Estimates, from a fitted model

Each compound, then its ML-estimated band gap [eV]
CoGdTeSe2: 0.52
K2Cu2CrS4: 1.3
Tl2MgSe2: 1.4
InP0.92Te0.08S4: 3.1
LaCsS2O6 (Pnma): 6.1
InP0.94Sb0.06: 1.2
Bi1.4Y0.6Te3: 0.28
Cu4Ge2NiS7: 1.3
CsMgBi2BO6: 3.3
Na6AsS5F: 2.8
Nd3Mo(ClO2)3: 3.1
SnS0.37Se0.63: 0.9
Rb2Sn(AuS2)2: 2.8
Te0.03PbSe0.97: 0.20
Y3Co3MoPb2O14: 1.8
O16H3.85I0.15F6N2S2: 3.8
Cs2AgBr2Cl: 3.8
MnV(TeO4)2: 2.1
EuGaH6 (R-3m): 2.5
ZrNi0.95Pt0.05Sn: 0.47
KPH1.96Li0.04O4: 7.2
PrH2BrO5: 4.7
YAu2(WO4)4: 2.6
Cs3Sb2AsS11: 2.2
KRb2YI6: 3.7
GeIn2SnTe5: 0.65
Cd0.25Hg0.75S: 1.1
Ca1.9Eu0.1ZrO4: 4.7
Gd0.95Sc1.05Se3: 1.2
Ga0.6In0.4Sb: 0.41
Cr0.05Sn0.95Ge3Te4: 0.52
Rb3Ga3Se20Ge7: 2.3